Estimates for ideal, clean interfaces

Crystal  Method  Work of separation [J/m^2]
Rh(111) with a RuB2(100) overlayer  surrogate r2SCAN+rVV10  4.6
P-31c Ti6O(0001) on R-3m Bi(0001)  surrogate r2SCAN+rVV10  1.8
PdAs2(100) with a Cr(110) overlayer  surrogate r2SCAN+rVV10  3
TaB2(10-12) with a PdSi(111) overlayer  surrogate r2SCAN+rVV10  3.5